Q: What does ML-r2SCAN+rVV10 give for Cr$_{3}$Si(100)/BaAgSb(0001) (remark: this method failed a lab check)?
A: The work of separation is 1.33 J m-2.

Task: estimate the ML-r2SCAN+rVV10 result for GdSb(100)/TaRuSb(100) (remark: this method failed a lab check).
Answer: work of separation 2.01 J m-2

Q: What does ML-r2SCAN+rVV10 give for CaF$_{2}$(111)/MgNb$_{2}$O$_{6}$(100) (remark: this method failed a lab check)?
A: The work of separation is 0.81 J m-2.

Task: estimate the ML-r2SCAN+rVV10 result for TiS$_{3}$(001)/HfB$_{2}$(10$\bar{1}$1), lattice match 2 (remark: this method failed a lab check).
Answer: work of separation 1.50 J m-2

Task: estimate the ML-r2SCAN+rVV10 result for YPO$_{4}$(100)/Er$_{2}$O$_{2}$S(0001) [P$\bar{3}$m1] (remark: this method failed a lab check).
Answer: work of separation 1.33 J m-2

Task: estimate the ML-r2SCAN+rVV10 result for Aea2 Si2CN4(100) on Fm-3m SrS(100) (remark: this method failed a lab check).
Answer: work of separation 0.82 J m-2

Task: estimate the ML-r2SCAN+rVV10 result for Pd$_{13}$Te$_{3}$(100)/HfSiS(001) (remark: this method failed a lab check).
Answer: work of separation 1.48 J m-2

Q: What does ML-r2SCAN+rVV10 give for NaCl(100)/YbSi$_{2}$(10$\bar{1}$1), lattice match 4 (remark: this method failed a lab check)?
A: The work of separation is 0.41 J m-2.

Task: estimate the ML-r2SCAN+rVV10 result for Mo$_{3}$Si(100)/CuInS$_{2}$(110) (remark: this method failed a lab check).
Answer: work of separation 2.38 J m-2

Q: What does ML-r2SCAN+rVV10 give for F-43m BN(110) on I-42d CuAlSe2(101), fit 3 (remark: this method failed a lab check)?
A: The work of separation is 0.45 J m-2.

Task: estimate the ML-r2SCAN+rVV10 result for P6/mmm NbAu2(10-11) on Fd-3m HfMo2(111) (remark: this method failed a lab check).
Answer: work of separation 4.56 J m-2

Task: estimate the ML-r2SCAN+rVV10 result for Pt(111)/NaCl(100) (remark: this method failed a lab check).
Answer: work of separation 0.54 J m-2